Machine-learning estimates, not calculations

Compound & Theory & Remark & Ideal work of separation [J/m²] \\
\hline
tetragonal Ir$_3$Si(101)/orthorhombic molybdenum trioxide (100) interface & estimated r2SCAN+rVV10 & this method failed a lab check: work of separation & 1.12 \\
tetragonal molybdenum disilicide (001)/cubic silicon(110) interface & estimated r2SCAN+rVV10 & this method failed a lab check: work of separation & 2.6 \\
P4/mmm FePt(001) on I4/mcm Ba3TiS5(001) & estimated r2SCAN+rVV10 & this method failed a lab check: work of separation & 1.06 \\
orthorhombic platinum silicide (011)/hexagonal Pt$_2$Si$_3$(0001) interface & estimated r2SCAN+rVV10 & - & 2.38 \\
tantalum nitride (11$\bar{2}$0) (P$\bar{6}$m2)/cubic lead(110) interface & estimated r2SCAN+rVV10 & - & 2.1 \\
monoclinic Ni$_5$Ge$_3$(100)/cubic carbon(111) interface & estimated r2SCAN+rVV10 & this method failed a lab check: work of separation & 4.65 \\
cubic YZn(110)/orthorhombic Ti$_9$Se$_2$(100) interface & estimated r2SCAN+rVV10 & - & 2.81 \\
trigonal zirconium ditelluride (0001)/orthorhombic palladium monosilicide (101) interface & estimated r2SCAN+rVV10 & - & 0.83 \\
ruthenium(0001) on top of 4H-structured silicon carbide (11$\bar{2}$0) & estimated r2SCAN+rVV10 & this method failed its lab check & 4.11 \\
orthorhombic Bi$_2$Al$_4$O$_9$(100)/cubic zinc gallate (110) interface & estimated r2SCAN+rVV10 & - & 1.24 \\
cubic LiAlSi(100)/orthorhombic strontium stannate (010) interface & estimated r2SCAN+rVV10 & - & 3.15 \\
cubic aluminum(100)/hexagonal Hf$_3$Al$_3$C$_5$(0001) interface & estimated r2SCAN+rVV10 & - & 2.34 \\